Rough figures, taken from calculations and perturbed at random.

Within the approximate r2SCAN+rVV10 with HSE06 band edges approximation, the conduction band lineup (BP measured from BaAgSb) for F-43m BP(110) on P63/mmc BaAgSb(10-10) takes the value -0.60 eV.
The short answer is that the approximate r2SCAN+rVV10 with HSE06 band edges conduction band lineup (MgAl2O4 measured from LiOH) for a MgAl2O4 (100)/LiOH (001) heterostructure is about 1.9 eV.
The approximate r2SCAN+rVV10 with HSE06 band edges number for the conduction band lineup (CdS measured from P2O5) of a hexagonal CdS (11-20)/P2O5 (100) heterostructure is -0.7 eV.
For a system consisting of a BeSiN2 (010)/Ca3BiN (110) heterostructure, the approximate r2SCAN+rVV10 with HSE06 band edges conduction band lineup (BeSiN2 measured from Ca3BiN) is about 2.6 eV.
Turning to a GeS (100)/LaN (100) heterostructure, the approximate r2SCAN+rVV10 with HSE06 band edges conduction band lineup (GeS measured from LaN) amounts to 0.80 eV.
In approximate r2SCAN+rVV10 with HSE06 band edges, the conduction band lineup (Ca4Sb2O measured from CaBr2) associated with a Ca4Sb2O (001)/CaBr2 (010) heterostructure is about -1.2 eV.
With approximate r2SCAN+rVV10 with HSE06 band edges, the conduction band lineup (Ga2O3 measured from Bi2GeTe4) for R-3c Ga2O3(0001) on R-3m Bi2GeTe4(0001) is about 2.25 eV.
This section concerns Pca21 HfO2(110) on F-43m ZnTe(110), whose conduction band lineup (HfO2 measured from ZnTe) in approximate r2SCAN+rVV10 with HSE06 band edges is about 0.64 eV.
Evaluating the conduction band lineup (WO3 measured from LaAlO3) for a WO3 (001)/cubic LaAlO3 (100) heterostructure with approximate r2SCAN+rVV10 with HSE06 band edges gives about -4.04 eV.
With exchange and correlation described by approximate r2SCAN+rVV10 with HSE06 band edges, the conduction band lineup (TeO2 measured from Ag2BaS2) for a TeO2 (110)/Ag2BaS2 (0001) heterostructure is 1.8 eV.
